triclinic BeB₂O₄ (space group P1, No. 1), vanadium substituting for Be, growth conditions most conducive to defect formation | ML-r2SCAN with HSE06 band edges (remark: further charges may be stable) | formation energy with the Fermi level at midgap: 2.5 eV
rhombohedral Mg₂Zr₇O₁₆ (space group R3̄, No. 148), Zr_Mg center, growth conditions most conducive to defect formation | ML-r2SCAN with HSE06 band edges (remark: further charges may be stable) | formation energy with the Fermi level at midgap: -2.5 eV
monoclinic P₄S₅ (tetraphosphorus pentasulfide) (space group P2₁, No. 4), P_S center, growth conditions most conducive to defect formation | ML-r2SCAN+rVV10 with HSE06 band edges (remark: further charges may be stable) | formation energy with the Fermi level at midgap: 1.4 eV
Mg6HfS8 (space group Fm-3m), Mg on Hf's site, in the growth that favours it most | ML-r2SCAN with HSE06 band edges (remark: further charges may be stable) | formation energy with the Fermi level at midgap: 0.4 eV
orthorhombic Ba₄Ti₃O₁₀ (space group Fmm2, No. 42), Hᵢ center | an ML model of the study of a defect (r2SCAN, against HSE06's band edges) (remark: further charges may be stable) | defect formation energy (DFE) with EF at the center of the band gap, under defect-favoring growth conditions: 0.4 eV
rhombohedral YAl₃(BO₃)₄ (YAB) (space group R32, No. 155), Zn_Al center, growth conditions most conducive to defect formation | ML-r2SCAN with HSE06 band edges (remark: further charges may be stable) | formation energy with the Fermi level at midgap: -0.1 eV
orthorhombic LiCa(CO₃)(OH) (space group Pmn2₁, No. 31), Ce_Li center, growth conditions most conducive to defect formation | ML-r2SCAN with HSE06 band edges (remark: further charges may be stable) | formation energy with the Fermi level at midgap: 3.4 eV
tetragonal Sr₄Bi₂O (space group I4mm, No. 107), Sn_Bi center | an ML model of the study of a defect (r2SCAN+rVV10, against HSE06's band edges, with one trapped carrier's self-interaction removed) (remark: further charges may be stable) | defect formation energy (DFE) with EF at the center of the band gap, under defect-favoring growth conditions: 0.3 eV
triclinic BaAg₂SnSeS₃ (space group P1, No. 1), La_Ba center, growth conditions most conducive to defect formation | ML-r2SCAN+rVV10 with HSE06 band edges (remark: further charges may be stable) | formation energy with the Fermi level at midgap: 1.2 eV
double perovskite Ba₂InSbO₆, Ge_In center, growth conditions most conducive to defect formation | ML-r2SCAN with HSE06 band edges (remark: further charges may be stable) | formation energy with the Fermi level at midgap: -0.3 eV
rhombohedral Ba₇HfTi₆O₂₁ (space group R3, No. 146), N_O center, growth conditions most conducive to defect formation | ML-r2SCAN with HSE06 band edges (remark: further charges may be stable) | formation energy with the Fermi level at midgap: 1.8 eV
HgPbP14 (space group Pnma), Te on P's site, in the growth that favours it most | ML-r2SCAN with HSE06 band edges (remark: further charges may be stable) | formation energy with the Fermi level at midgap: 0.8 eV
La5Sc3Mn3Si3N15 (space group P-1), N vacancy, in the growth that favours it most | ML-r2SCAN with HSE06 band edges (remark: further charges may be stable) | formation energy with the Fermi level at midgap: 0.6 eV
monoclinic BeSnAsP (space group Cc, No. 9), V_Sn center, growth conditions most conducive to defect formation | ML-r2SCAN+rVV10 with HSE06 band edges (remark: further charges may be stable) | formation energy with the Fermi level at midgap: 2.0 eV
monoclinic Ag₂Al₂Te₃S (space group C2, No. 5), I_Te center, growth conditions most conducive to defect formation | ML-r2SCAN+rVV10 with HSE06 band edges (remark: further charges may be stable) | formation energy with the Fermi level at midgap: 1.1 eV
Be2GeSnP4 (space group I-4), Sn on Ge's site, in the growth that favours it most | ML-r2SCAN with HSE06 band edges (remark: further charges may be stable) | formation energy with the Fermi level at midgap: 0.2 eV
monoclinic Ga₂Si₂O₇ (space group C2/m, No. 12), Gaᵢ center, growth conditions most conducive to defect formation | ML-r2SCAN with HSE06 band edges (remark: further charges may be stable) | formation energy with the Fermi level at midgap: 1.6 eV
orthorhombic Ba₂SiTe₄ (space group Pnma, No. 62), O_Te center | an ML model of the study of a defect (r2SCAN, against HSE06's band edges) (remark: further charges may be stable) | defect formation energy (DFE) with EF at the center of the band gap, under defect-favoring growth conditions: 1.5 eV
tetragonal DyAsS₄ (space group I4₁/acd, No. 142), Sᵢ center, growth conditions most conducive to defect formation | ML-r2SCAN with HSE06 band edges (remark: further charges may be stable) | formation energy with the Fermi level at midgap: 1.3 eV
monoclinic FePS (space group P2₁/c, No. 14), Ge_S center, growth conditions most conducive to defect formation | ML-r2SCAN with HSE06 band edges (remark: further charges may be stable) | formation energy with the Fermi level at midgap: 2.0 eV
hexagonal CuScO₂ (copper scandium oxide) (space group P6₃/mmc, No. 194), N_O center, growth conditions most conducive to defect formation | ML-r2SCAN with HSE06 band edges (remark: further charges may be stable) | formation energy with the Fermi level at midgap: 3.1 eV
hexagonal BeTe (beryllium telluride) (space group P6₃mc, No. 186), Al_Be center, growth conditions most conducive to defect formation | ML-r2SCAN with HSE06 band edges (remark: further charges may be stable) | formation energy with the Fermi level at midgap: 0.9 eV
tetragonal Mg₂CdCaS₄ (space group I4̄2m, No. 121), V_Cd center, growth conditions most conducive to defect formation | ML-r2SCAN with HSE06 band edges (remark: further charges may be stable) | formation energy with the Fermi level at midgap: 2.2 eV